Read every value below as a machine-learned estimate of what the stated method would give, not as a calculation or measurement. Some random noise has been added.

Next is a single S interstitial paired with Li at an interstitial site at nearest-neighbour distance in silicon (remark: all defects neutral), where surrogate HSE06 puts the pair binding energy at 0.8 eV.
The surrogate HSE06 result for the binding energy of the added interstitial of the defect in germanium made by adding the O interstitial to a monovacancy with one P substituted in its first shell (remark: all defects neutral) is 2.57 eV.
Modelling F at an interstitial site bound to a vacancy with four Bi on neighbouring lattice sites in silicon (remark: all defects neutral) with surrogate HSE06, one finds that the interstitial-to-cluster binding energy is about 0.51 eV.
Property: pair dissociation energy (energy needed to split the neutral pair into isolated neutral defects); system: a complex of a single C atom replacing Ge and the N_i defect at nearest-neighbour separation in SiGe; surrogate HSE06 value: 1.23 eV.
The surrogate HSE06 functional places the total binding energy (neutral cluster relative to all its separate neutral parts, positive if bound) for a dopant-vacancy complex of composition SSe2V in silicon at 8.0 eV.
For a defect pair in SiGe with the N-on-Si substitution next to one Cr atom in an interstitial position, the surrogate HSE06 defect-pair binding energy (all species neutral, positive for attraction) is about 2.1 eV.
The surrogate HSE06 number for the complex binding energy (sum of the two neutral formation energies minus that of the neutral pair) of the nearest-neighbour configuration of one Bi atom in place of a host Ge atom and a single Ga atom replacing Si in SiGe is 1.78 eV.
The value we adopt for the surrogate HSE06 neutral complex binding energy of W substituting for Ge and an extra Cr atom between lattice sites in adjacent positions in the Ge lattice is 2.40 eV.
In the case of the Mg-on-Si substitution immediately neighbouring a vacancy in silicon, the pairing energy (isolated neutral defects minus neutral pair, positive if bound) from surrogate HSE06 is 2.4 eV.
Based on surrogate HSE06, the pairwise binding energy for the nearest-neighbour configuration of a vacant lattice site and substitutional Zr in Si (remark: all defects neutral) is estimated at 3.1 eV.
Note on the vacancy-centred B3ZnV cluster in germanium: total binding energy (energy released on assembling the neutral cluster from isolated neutral defects) with surrogate HSE06 is 1.0 eV.
The surrogate HSE06 value of the neutral-state binding energy for the nearest-neighbour pair of Al at an interstitial site and an extra N atom between lattice sites in silicon is 3.19 eV.
The surrogate HSE06 result for the interstitial trapping energy (energy before capture minus energy after, neutral charge states throughout) of the complex formed when interstitial Na joins a vacancy with three Te on neighbouring lattice sites in Si is 1.0 eV.
For the incremental interstitial binding energy of silicon containing interstitial Mo attached to the dopant-decorated vacancy SV (remark: all defects neutral), surrogate HSE06 yields 3.0 eV.
Checked the surrogate HSE06 pair stabilization energy (energy saved by combining two neutral defects into a neutral complex) for the Al_i defect with a single Bi atom replacing Si as its nearest neighbour in Si and got 0.1 eV.
Here the pair stabilization energy (energy saved by combining two neutral defects into a neutral complex) for substitutional W on the Si site as a nearest neighbour of Li at a site normally held by Si in SiGe is given by surrogate HSE06 as 0.5 eV.
Modelling the Pt_i defect next to W at an interstitial site in silicon with surrogate HSE06, one finds that the pair stabilization energy (energy saved by combining two neutral defects into a neutral complex) is 1.31 eV.
According to surrogate HSE06, the pair binding energy (energy of the isolated neutral defects minus that of the neutral pair) for a complex of As occupying one Si site and Na at an interstitial site at nearest-neighbour separation in SiGe, ordered as zinc blende (the real alloy is random) equals 0.31 eV.
